# Machine-learning estimates for possibly hypothetical materials (not first-principles results)

compound, symmetry, functional, high-frequency relative permittivity
triclinic K5LuGe2Se4S4, P-1, ML-r2SCAN and r2SCAN+rVV10, 4.17
monoclinic RaMn(PO4)2, C2/m, ML-HSE, 3.47
Sn2SiO6, P4222, ML-HSE, 3.48
orthorhombic HfTi6Pt3O17, Cmcm, ML-r2SCAN+U and HSE06, 6.08